Estimates, from a fitted model

Columns: ML-estimated nanoindentation hardness [GPa]; ML-estimated thermal conductivity [W m⁻¹ K⁻¹]; ML-estimated average atomic volume [Å³]
Sr3Al3NbSi2Te14: 2.19 0.56 32
AgPdSe4S3: 1.14 1.23 23
Cr2NO: 15.8 14.4 9.4
Tl2Sn(SbS3)2: 0.484 0.67 26
Ag2HgSe2O8: 1.79 1.06 14.6
vanadium zirconium silicide (V0.75Zr2.25Si): 11.0 11.6 18.5
iron platinum arsenide (Fe0.81Pt0.19As): 7.1 2.51 14.6
barium copper aluminum silicide (Ba8Cu1.63AlSi43.37): 6.0 5.4 22
indium tin bromide (InSnBr7): 0.75 0.75 33
Pt0.9Au0.1: 1.28 57 15.1
silver sodium lead oxide (AgNa3PbO4): 2.40 1.72 15.1
Hf3GeC2: 4.68 28.4 14.5
hexagonal intermetallic Al2Mn (space group P6/mmm, hexagonal): 5.7 18.5 14.3
Ti2BS: 10.6 31.1 13.1
BaHg2Te2O8: 3.84 1.07 15.3
NiNbGd (space group Im-3m): 3.47 10.3 19.3
VGe2 (vanadium digermanide): 7.1 10.2 14.9
ytterbium oxide (Yb3O): 1.68 1.66 25
Al2Zn3Si6O18: 10.4 4.84 12.4
Ru4Cl2O5: 7.7 7.8 13.5
TmMnSi: 6.4 3.74 18.1
F2As: 1.46 1.75 16.5
K2CeAs2O8: 3.59 2.43 16.2
calcium gallium germanide (CaGa2Ge2): 4.18 4.56 22
Zn0.63Cd0.37Cu2GeS4: 3.58 2.17 19.2
Sb4C3: 3.79 8.6 21
magnesium zinc iron oxide (Mg4Zn2.55Fe0.45O7): 7.0 5.4 10.0
lutetium tantalum oxide (Lu3TaO7): 10.1 1.37 12.7
titanium cerium oxide (Ti0.89Ce0.11O2): 8.3 3.89 11.1
Co0.96Fe0.015Cu0.029P0.04Sb0.96S0.996: 9.0 4.98 17.0
Se4.11Co8.89: 3.40 3.36 13.8
YCrGa4: 4.34 14.8 17.4